Within ML-r2SCAN+U+rVV10 and HSE06, triclinic Cu2 Fe1 H10 N4 O8 (#2) is found to have a static permittivity of 5.63.